Estimates, from a fitted model

"La2As2Zn","ML-estimated ionization energy","4.10 electron volts"
"AlGeP3O10","ML-estimated ionization energy","10.53 electron volts"